Estimates for ideal, clean interfaces

Formula & Theory & Remark & Work of separation W$_{sep}$ [J m⁻²] \\
\hline
Pm$\bar{3}$m LaMg(111)/Im$\bar{3}$m Li(111) & surrogate r2SCAN+rVV10 & - & 1.3 \\
Fm$\bar{3}$m MgO(100)/I4/mmm Rb$_{2}$HgO$_{2}$(001) & surrogate r2SCAN+rVV10 & - & 0.4 \\
Pm$\bar{3}$m Ba$_{3}$SnO(111)/P$\bar{3}$m1 SrMg$_{2}$N$_{2}$(0001) & surrogate r2SCAN+rVV10 & this method failed a lab check: work of separation & 0.9 \\
P6$_{3}$/mmc Cd(0001)/P6/mmm LaGa$_{2}$(0001) & surrogate r2SCAN+rVV10 & - & 1.8 \\
P6$_{3}$/mmc WB$_{2}$(0001)/P$\bar{3}$c1 Mg$_{4}$Ta$_{2}$O$_{9}$(0001) & surrogate r2SCAN+rVV10 & this method failed a lab check: work of separation & 2.2 \\
P4/mmm FeNi(100) on F-43m ZnS(110) & surrogate r2SCAN+rVV10 & this method failed a lab check: work of separation & 1.5 \\
Fm-3m Ag(110) on P-3m1 Pr2O2Se(01-11) & surrogate r2SCAN+rVV10 & this method failed a lab check: work of separation & 0.8 \\
Pm$\bar{3}$m YbIn(111)/P$\bar{3}$m1 Mg$_{3}$Sb$_{2}$(10$\bar{1}$1) & surrogate r2SCAN+rVV10 & this method failed a lab check: work of separation & 1.1 \\
Fm$\bar{3}$m SnTe(110)/Pm$\bar{3}$m Sr$_{3}$BiN(110) & surrogate r2SCAN+rVV10 & - & 0.7 \\
baryte-structured BaSO$_{4}$(100)/TiAl(101) interface & surrogate r2SCAN+rVV10 & this method failed a lab check: a work of adhesion's change between two substrates & 0.8 \\
Fd$\bar{3}$m Pd$_{13}$Te$_{3}$(100)/Fm$\bar{3}$m ScSb(100) & surrogate r2SCAN+rVV10 & - & 2.2 \\
P4/mmm Sr$_{2}$Nb$_{5}$O$_{9}$(001)/Fd$\bar{3}$m ScNi$_{2}$(100) & surrogate r2SCAN+rVV10 & - & 2.7 \\
Ibam Ba$_{2}$ZnAs$_{2}$(110)/P4/nmm AgLaOS(102) & surrogate r2SCAN+rVV10 & - & 0.7 \\
Cmcm HfGe2(021) on Pm-3m ScAl3(110) & surrogate r2SCAN+rVV10 & - & 2.5 \\
P4/nmm ZrSiSe(001)/P4/nmm PrOCl(001) & surrogate r2SCAN+rVV10 & this method failed a lab check: work of separation & 0.3 \\
Ti-terminated Mn5Si3-structured Ti$_{5}$Si$_{3}$(0001)/Al(001) interface & surrogate r2SCAN+rVV10 & this method has passed no lab check, and failed one on pairs that react & 3 \\